SrGeOSe2(001) surface in P212121, from the bulk band edges
functional: ML-r2SCAN
conduction band minimum below the vacuum level: 2.7 eV

rhombohedral GeTe(11-20) on KAlF4(001)
functional: ML-r2SCAN+rVV10
shortest interatomic distance across the interface: 3.5 angstrom

Cmcm Zr3AlN(001) on P4/mbm Mo3B2(100)
functional: ML-r2SCAN+rVV10
interfacial contact potential: -0.5 eV

TlKTeSe4 in Cm
functional: ML-r2SCAN+rVV10
Young's modulus E: 27 GPa

CaMnFe9Si2Ir7 in C2
functional: ML-r2SCAN
transport spin polarization: 46 %

OsHf6Te2 in P-62m
functional: ML-r2SCAN
transport spin polarization: 17 %

Ta2Co2BaO8(101) surface in I41/acd
functional: ML-r2SCAN+U
directionally averaged tensile surface stress: 0.0 N/m

Zn3BeCaBa3H16O16 in I41/acd
functional: ML-r2SCAN
hole effective mass in the ab plane: 8 m₀

CdBeSiO4 in Pnma
functional: ML-HSE06
predicted lowest direct bandgap: 5.0 eV

Sr4GeSi3 in Pmm2
functional: ML-r2SCAN
remark: probably metallic, and in good metals electrons carry most of the heat
minimum phonon thermal conductivity: 0.65 W m-1 K-1

Sr3MnTiO7 in I4mm
functional: ML-r2SCAN+U shifted to the HSE06 gap
predicted onset energy in excess of the band gap Eg: 0.44 eV

RbNaMg2P2 in R3m
functional: ML-r2SCAN + spin-orbit coupling
SOC-induced conduction-band spin splitting: 0 meV